Estimated by a model fitted to DFT

| Formula | Symmetry | Case | Functional | Remark | Result |
|---|---|---|---|---|---|
| h-BN | P6_3/mmc | complex formed by a vacancy on the nitrogen sublattice and yttrium on the boron site (VN–YB) | ML-DFT-HSE06 | - | association energy for Y_{B}× + V_{N}′ ⇌ (Y_{B}–V_{N})′ (positive = bound) 4.15 eV |
| θ-Al2O3 | - | interstitial iron (Fe_{i}) diffusion, q = +2 | ML-estimated DFT-HSE06 | - | migration barrier 0.56 eV |
| CuAu-type In0.5Ga0.5As | - | complex formed by lutetium on the gallium site and lithium on the indium site (LuGa–LiIn), compositionally ordered alloy | estimated DFT-HSE06 | shallow levels aren't counted | (-/2-) charge transition level below the CBM 0.33 eV |
| bixbyite In2O3 | Ia-3 | complex formed by zirconium on the indium site and silver on the indium site (ZrIn–AgIn) | ML-predicted DFT-HSE06 | - | association energy for Ag_{In}′ + Zr_{In}• ⇌ (Ag_{In}–Zr_{In})× (positive = bound) 0.65 eV |
| baddeleyite-type HfO2 | - | complex formed by sulfur on the oxygen site and arsenic on the hafnium site (SO–AsHf) | estimated DFT-HSE06 | - | association energy for neutral pair from neutral constituents (positive = bound) 1.28 eV |
| rutile GeO2 | - | complex formed by a nickel interstitial defect and a vacancy on the oxygen sublattice (Ni_{i}–V_{O}) | ML-DFT-HSE06 | - | association energy for V_{O}•• + Ni_{i}• ⇌ (V_{O}–Ni_{i})••• (positive = bound) -0.45 eV |
| wurtzite GaN | - | complex formed by a copper interstitial defect and hafnium on the gallium site (Cu_{i}–Hf_{Ga}) | estimated DFT-HSE06 | shallow levels aren't counted | (3+/2+) charge transition level above the VBM 0.03 eV |
| rutile (TiO2) | - | complex formed by a vanadium interstitial defect and gallium on the titanium site | ML-predicted DFT-HSE06 | - | association energy for Fermi level in the middle of the gap (positive = bound) 0.5 eV |
| 2H-MoS2 | - | complex formed by titanium on the molybdenum site and iodine on the sulfur site (TiMo–IS) | ML-DFT-HSE06 | - | association energy for neutral pair from neutral constituents (positive = bound) 2.03 eV |
| ZnTe | F-43m | Hf on Zn's site next to interstitial Te | ML-DFT-HSE06 | shallow levels aren't counted | (2+/0) charge transition level above the VBM 1.31 eV |
| hexagonal La2O3 | - | complex formed by a vanadium interstitial defect and aluminum on the lanthanum site | ML-DFT-HSE06 | shallow levels aren't counted | (+/0) charge transition level above the VBM 4.14 eV |
| C-type Sc2O3 | - | complex formed by a nitrogen interstitial defect and yttrium on the scandium site (N_{i}–Y_{Sc}) | surrogate DFT-HSE06 | - | association energy for Y_{Sc}× + N_{i}•• ⇌ (Y_{Sc}–N_{i})•• (positive = bound) 0.2 eV |
| InP | F-43m | Cu migration by the vacancy mechanism, zinc-blende, on In's site, paired with a vacancy of In, charge -5 | ML-DFT-HSE06 | - | migration barrier 1.78 eV |
| 3C-GaP | - | complex formed by silicon on the gallium site and selenium on the phosphorus site (SiGa–SeP) | surrogate DFT-HSE06 | - | association energy for Fermi level at the valence band maximum (positive = bound) -0.62 eV |
| ordered Hf0.5Zr0.5O2 | Pc | complex formed by silicon on the oxygen site and antimony on the hafnium site (SiO–SbHf), compositionally ordered alloy | ML-DFT-HSE06 | - | association energy for Sb_{Hf}′ + Si_{O}′′ ⇌ (Sb_{Hf}–Si_{O})′′′ (positive = bound) 0.5 eV |
| rhombohedral perovskite AlLaO3 | - | complex formed by tantalum on the lanthanum site and fluorine on the oxygen site (TaLa–FO) | ML-DFT-HSE06 | - | association energy for F_{O}• + Ta_{La}′ ⇌ (F_{O}–Ta_{La})× (positive = bound) 0.31 eV |
| diamond cubic Si | - | complex formed by a chlorine interstitial defect and a substitutional silver dopant (Cl_{i}–Ag_{Si}) | ML-DFT-HSE06 | - | association energy for Fermi level at the valence band maximum (positive = bound) 0.71 eV |
| baddeleyite (ZrO2) | - | complex formed by lithium on the zirconium site and germanium on the zirconium site (LiZr–GeZr) | ML-DFT-HSE06 | - | association energy for neutral pair from neutral constituents (positive = bound) 0.75 eV |
| Si2N2O | Cmc2_1 | complex formed by a copper interstitial defect and lithium on the silicon site (Cu_{i}–Li_{Si}) | surrogate DFT-HSE06 | shallow levels aren't counted | (2-/4-) charge transition level above the VBM 6.59 eV |
| quartz (SiO2) | P3_221 | complex formed by zinc on the silicon site and strontium on the silicon site (ZnSi–SrSi) | ML-predicted DFT-HSE06 | shallow levels aren't counted | (+/0) charge transition level above the VBM 1.08 eV |
| zincblende CdTe | - | complex formed by strontium on the cadmium site and selenium on the tellurium site (SrCd–SeTe) | estimated DFT-HSE06 | - | association energy for Se_{Te}× + Sr_{Cd}× ⇌ (Se_{Te}–Sr_{Cd})× (positive = bound) 0.27 eV |
| HfSiO4 | I41/amd | Ga on Si's site next to Na on Hf's site | ML-estimated DFT-HSE06 | - | association energy for Ga_{Si}′ + Na_{Hf}′′ ⇌ (Ga_{Si}–Na_{Hf})′′′ (positive = bound) -0.22 eV |
| cuprite Cu2O | - | interstitial chromium (Cr_{i}) diffusion, q = 0 | ML-predicted DFT-r2SCAN | - | migration barrier 0.54 eV |
| wurtzite AlN | P6_3mc | complex formed by manganese on the aluminum site and carbon on the nitrogen site (MnAl–CN) | ML-estimated DFT-HSE06 | - | association energy for C_{N}′ + Mn_{Al}′ ⇌ (C_{N}–Mn_{Al})′′ (positive = bound) -0.81 eV |